Machine-learning estimates, not calculations

diamond cubic elemental silicon, C-Si pair ($\mathrm{C_{i}}$–$\mathrm{Si_{i}}$)
functional: estimated HSE06 hybrid DFT
binding energy (positive if they attract) (between neutral defects): 3.27 eV